Read every value below as a machine-learned estimate of what the stated method would give, not as a calculation or measurement. Some random noise has been added.

Estimated segregation energy per atom (most stable interface position minus a position inside the semiconductor) for Te on the Si sublattice at the interface of Si(110) with an overlayer of HfGe (remark: an idealized interface) (ML-r2SCAN): -2.8 eV.
We report the ML-r2SCAN dopant segregation energy (best interface site relative to the semiconductor interior, negative if the interface is preferred) for a single F interstitial placed at the YTe-on-Si(111) interface (remark: an idealized interface) as about -2.93 eV.
The table lists the ML-r2SCAN bulk-to-interface segregation energy for Cl at an interstitial site at the interface between Ta (bcc) and SiGe(110) (remark: an idealized interface) as -1.39 eV.
The value we adopt for the ML-r2SCAN segregation energy (negative when the best interface site is more stable than a site inside the semiconductor) of one Zr atom in an interstitial position at the plane of contact between La and Si(111) (remark: an idealized interface) is -2.8 eV.
The predicted segregation energy (final minus initial energy as the dopant leaves the semiconductor interior for the best interface site) for a single W interstitial at the buried interface of Ti3Pt5 (relaxed from COD 1522192)-covered Si(111) (remark: an idealized interface), using ML-r2SCAN, is -2.6 eV.
The entry for an extra W atom between lattice sites located at the Si(111)/PtGa2 boundary (remark: an idealized interface) records the ML-r2SCAN minimum segregation energy (interface minus semiconductor interior, at the most favourable site) as -2.1 eV.
Estimated segregation energy per dopant atom for the Hf_i defect where amorphous Ga0.9Al0.1O1.5 meets Si(001) (remark: an idealized interface; a learned potential made the glass) (ML-r2SCAN): -3.3 eV.
[ML-r2SCAN] The segregation energy (negative when the best interface site is more stable than a site inside the semiconductor) for interstitial Pt where YGe meets Si(001) (remark: an idealized interface) is -2.75 eV.
For the segregation energy (minimum dopant energy over interface sites minus its energy within the semiconductor) for the vanadium interstitial placed at the Nb3In-on-Si(111) interface (remark: an idealized interface), the ML-r2SCAN value is -2.9 eV.
For the Mn interstitial at the Si(001) face beneath a layer of amorphous In0.8Nb0.2O1.7 (remark: an idealized interface; a learned potential made the glass), the best-site segregation energy (interface minus semiconductor interior) expected from ML-r2SCAN is about -0.2 eV.
Within the ML-r2SCAN approximation, the best-site segregation energy for the Ca5Si3 (relaxed from COD 1525743)/Ge(111) interface with a single C atom replacing Ge (remark: an idealized interface) takes the value about -0.3 eV.
Using ML-r2SCAN, we find that the interfacial segregation energy (energy at the preferred interface site, taking the semiconductor interior as zero) for interstitial Zr at the boundary between Si(001) and a film of Sc3Si5 (AlB2 type with ordered vacancies) (remark: an idealized interface) is -1.09 eV.
We report the ML-r2SCAN dopant segregation energy (positive if the dopant prefers the semiconductor interior to every interface site) for the Be-on-Si substitution where HfOs meets Si(110) (remark: an idealized interface) as -2.06 eV.
We consider the Zn_i defect at the plane of contact between La (fcc) and Si(001) (remark: an idealized interface), for which the ML-r2SCAN dopant segregation energy is -2.12 eV.
ML-r2SCAN puts the segregation energy (minimum dopant energy over interface sites minus its energy within the semiconductor) for the Sc interstitial at the interface between NiSi2 and SiGe(110) (remark: an idealized interface) at about -2.0 eV.
For reference, the ML-r2SCAN bulk-to-interface transfer energy (dopant energy at the best interface site minus that in the semiconductor) for Sn occupying one Ge site at the Ge(001) face beneath a layer of YPd3 (relaxed from COD 1522384) (remark: an idealized interface) is 0.0 eV.
In the ML-r2SCAN description of one Mn atom in an interstitial position sitting between the Ni3Si film and the SiGe(001) surface (remark: an idealized interface), the segregation energy (negative when the best interface site is more stable than a site inside the semiconductor) is -2.8 eV.
